A fitted model's guesses (not simulated directly).

We ran ML-r2SCAN meta-GGA on Gd2AlGe2 [C2/c] and found that its C_abs/V of a small sphere in water (400–700 nm) is 12.3 μm²/μm³. We ran ML-r2SCAN meta-GGA on Ti3S2Bi [P63/mmc] and found that its C_abs/V of a small sphere in water (400–700 nm) is 21.0 μm²/μm³. When Y2Ag3Ge5 [Ibam] is calculated with ML-r2SCAN meta-GGA, the C_abs/V of a small sphere in water (400–700 nm) is 13.4 μm²/μm³. When Ca2RhGe2 [C2/m] is calculated with ML-r2SCAN meta-GGA, the C_abs/V of a small sphere in water (400–700 nm) is 17.4 μm²/μm³. We ran ML-r2SCAN meta-GGA on Pr3Mn6B2N4 [P4mm] and found that its C_abs/V of a small sphere in water (400–700 nm) is 16.9 μm²/μm³. We ran ML-r2SCAN meta-GGA on Sr6PtSb2 [P-62m] and found that its C_abs/V of a small sphere in water (400–700 nm) is 18.8 μm²/μm³. We ran ML-r2SCAN meta-GGA on LaCoGe [P4/mmm] and found that its C_abs/V of a small sphere in water (400–700 nm) is 15.8 μm²/μm³. We ran ML-r2SCAN meta-GGA on Al2Pd3In [P-3m1] and found that its C_abs/V of a small sphere in water (400–700 nm) is 31.2 μm²/μm³. When LaPtGa [P-6m2] is calculated with ML-r2SCAN meta-GGA, the C_abs/V of a small sphere in water (400–700 nm) is 22.8 μm²/μm³. We ran ML-r2SCAN meta-GGA on Ga4RhN5 [P-4m2] and found that its C_abs/V of a small sphere in water (400–700 nm) is 8.48 μm²/μm³. When Ca2Rh2Sn [Immm] is calculated with ML-r2SCAN meta-GGA, the C_abs/V of a small sphere in water (400–700 nm) is 20.0 μm²/μm³. We ran ML-r2SCAN+rVV10 on PSrAs [P3m1] and found that its C_abs/V of a small sphere in water (400–700 nm) is 13.5 μm²/μm³.